| crystal | symmetry | system | functional | remark | result |
|---|---|---|---|---|---|
| Tl3WO6 (thallium tungsten oxide) | No. 2 | (11-1) face | ML-r2SCAN | - | VBM depth below vacuum 5.8 eV |
| monolayer phosphorene on Tl(0001) | - | - | ML-r²SCAN+rVV10 with HSE06 band edges | this method failed a lab check | Schottky barrier Φn 0.3 eV |
| Pmn21 Te2SO7(010) on F-43m SiC(110) | - | - | ML-r²SCAN+rVV10 with HSE06 band edges | - | valence band offset (Te2SO7 relative to SiC) -2.6 eV |
| H7C4N7OF3 | P-1 | - | ML-r²SCAN+rVV10 | - | B0 19 GPa |
| Sc0.7Zr0.3O1.2N0.3/MoS2 monolayer insulator-semiconductor interface | - | - | ML-r²SCAN with hybrid band edges | a learned potential made the glass; this method failed a lab check | conduction band offset (Sc0.7Zr0.3O1.2N0.3 relative to MoS2) 2.2 eV |
| Sr3Y3As2H6 | No. 164 | - | ML-r2SCAN | - | intraband plasma frequency 2.3 eV |
| intermetallic Ca4La | No. 166 | - | ML-r2SCAN | - | estimated electronic band gap 0.0 eV |
| amorphous InDyO3 on GaN | - | - | ML-r²SCAN with hybrid band edges | a learned potential made the glass; this method failed a lab check; 4f levels left out | conduction band offset (InDyO3 relative to GaN) -0.5 eV |
| Nd2S3(101)/CuGaS2(101) interface | - | - | ML-r²SCAN+rVV10 | this method failed a lab check | work of separation 0.8 J/m² |
| junction between InGaP (In content 68.75%) and GaPSb (Sb content 12.5%), strained to In0.0625Ga0.9375P (001) | - | - | ML-HSE06 with spin–orbit coupling | this method failed a lab check | conduction band offset (GaP0.875Sb0.125 relative to In0.6875Ga0.3125P) 0.2 eV |
| KH (potassium hydride) | No. 129 | - | ML-HSE06 | - | clamped-ion dielectric permittivity ε(∞) 2.5 |
| HfPd3 deposited on Si(001), with segregated P | - | - | ML-r2SCAN | - | interface energy 0.8 J/m² |
| P-62m TaN(10-11) on Pnnm InS(100), fit 2 | - | - | ML-r²SCAN+rVV10 with HSE06 band edges | this method failed a lab check | Schottky barrier Φn 0.1 eV |
| HfSiS contact to HfSe2 monolayer | - | - | ML-r²SCAN+rVV10 with HSE06 band edges | this method failed a lab check | Schottky barrier Φn 0.2 eV |
| junction between InGaAs (In content 12.5%) and AlPSb (Sb content 31.25%), strained to AlAs0.875Sb0.125 (001) | - | - | ML-HSE06 with spin–orbit coupling | this method failed a lab check | conduction band offset (AlP0.6875Sb0.3125 relative to In0.125Ga0.875As) 0.2 eV |
| CoPdO2 | R-3m | neutral Pd vacancy, Pd-rich | ML-r²SCAN+U | - | energy of formation 1.5 eV |